# ML estimates for real and hypothetical materials (not first-principles results)

Compound, Functional, n-type barrier height [eV]
Rh (111)/LiYF₄ (112) stack, ML-r2SCAN+rVV10 with HSE06 band edges, 4.57
Cd (0001)/LaAlO₃ (11−20) stack, ML-r2SCAN+rVV10 with HSE06 band edges, 1.25
CuPd (110)/Na₂O (110) stack, ML-r2SCAN+rVV10 with HSE06 band edges, 1.25
Zr(0001) on Al2O3(0001) (corundum structure), ML-r2SCAN+rVV10 with HSE06 band edges, 3.86
Na (110)/α-cristobalite-structured SiO₂ (001) stack, ML-r2SCAN+rVV10 with HSE06 band edges, 2.27
TiN (001)/Nb₂O₅ (110) stack, ML-r2SCAN+rVV10 with HSE06 band edges, 0.55
Ce (001)/ZnWO₄ (010) stack, ML-r2SCAN+rVV10 with HSE06 band edges, 0.35
Ru(0001) on LiF(001) (rock salt structure), ML-r2SCAN+rVV10 with HSE06 band edges, 6.47
Ni(001) on SrO(110) (rock salt structure), ML-r2SCAN+rVV10 with HSE06 band edges, 1.73
Ta (110)/La₂SiO₅ (100) stack, ML-r2SCAN+rVV10 with HSE06 band edges, 1.82
TiN (001)/Y₂SiO₅ (−111) stack, ML-r2SCAN+rVV10 with HSE06 band edges, 2.01
K (110)/LaScO₃ (100) stack, ML-r2SCAN+rVV10 with HSE06 band edges, 1.42